Within ML-r2SCAN+rVV10, Ga6SnAl2Zr3 (P4/mmm, #123) is found to have a shear elastic modulus of 59 GPa.
The (0001) surface of Ta4Ba5O15 (P-3c1, #165) (from the bulk band edges) was studied in ML-DFT-HSE06, where its valence band maximum below the vacuum level equals 5.92 eV.